# Learned estimates of DFT results for materials that may not exist (not simulated directly)

Calculations on tetragonal Hg2SnSiP4 [I-4] with ML-r2SCAN yield an estimated E_gap of 0.69 eV.
Calculations on ZrZnSbN [R-3] with ML-r2SCAN yield an estimated E_gap of 0.00 eV.